Surrogate-model predictions for possibly hypothetical materials (not calculations)

| Compound | Symmetry | System | Theory | Remark | Result |
|---|---|---|---|---|---|
| AgGa2 | No. 225 | (331) slab | ML-r2SCAN | - | electron work function 4.31 eV |
| copper zinc tin sulphide (Cu2ZnSnS4) | No. 19 | - | ML-r2SCAN+rVV10 | - | conduction-band effective mass 0.143 m0 |
| Y4C2S | No. 12 | - | ML-r2SCAN | - | predicted band gap Eg 0.00 eV |
| In2C3S3 | No. 2 | - | ML-r2SCAN | - | predicted band gap Eg 0.00 eV |
| PdGa5 on AlGaN2(000-1) | - | - | ML-r2SCAN with HSE06 band edges | this method failed a lab check | ΦBn 2.06 eV |
| GaCrF6 | Fm-3m | - | ML-r2SCAN | - | hole effective mass 7.2 m0 |
| amorphous Si58C22N20 at 2.464 g/cm³ | - | - | ML-r2SCAN+rVV10 | a learned potential made the glass | elastic modulus 172 GPa |
| Ti12Sn3Sb | No. 47 | - | ML-r2SCAN | - | rigidity modulus 54 GPa |
| SrNb2V2O11 | No. 9 | - | ML-HSE06 | - | predicted band gap Eg 3.77 eV |
| Ca3Mo4In7 | No. 12 | (20-1) slab | ML-r2SCAN+rVV10 | - | electron work function 3.67 eV |
| amorphous Si71La19Zr10 oxide | - | - | ML-r2SCAN | a learned potential made the glass | ε(0) 8.3 |
| HgGa2Se3 | No. 11 | - | ML-r2SCAN | - | ΔEf -0.55 eV atom⁻¹ |